MgRh4Si6 [I-42m], Mg and Rh on each other's sites, charge: 0 / ML-DFT (r2SCAN) / formation energy of a close antisite pair 2.42 eV
Sr$_{2}$Ba$_{2}$As$_{2}$O [No. 194], As–Sr exchange defect, charge: 0 / ML-DFT (r2SCAN) / formation energy of a close antisite pair 5.91 eV